Surrogate-model predictions

4H-SiC, (Mg_Si + Cu_C) complex
functional: surrogate HSE
remark: shallow levels aren't counted
ε(-2/-1) − Ev: 1.95 eV

wurtzite ZnO, (Be_i + O_Zn) complex
functional: ML-HSE
remark: shallow levels aren't counted
ε(+1/+2) − Ev: 0.84 eV

HfO2 [Pca21], B on Hf's site next to Te on O's site
functional: ML-estimated HSE
remark: shallow levels aren't counted
ε(+5/+7) − Ev: 0.53 eV

alpha-Al2O3 [R-3c], C on Al's site next to Na on Al's site
functional: ML-predicted HSE
remark: shallow levels aren't counted
ε(+1/+2) − Ev: 0.44 eV

α-quartz SiO2 [P3_221], vanadium in an interstitial position neighboring a niobium atom occupying a silicon lattice site
functional: ML-HSE
remark: shallow levels aren't counted
ε(+1/+2) − Ev: 3.07 eV

Si-I, (Si_i + I_Si) complex
functional: surrogate HSE
remark: shallow levels aren't counted
ε(-1/0) − Ev: 1.06 eV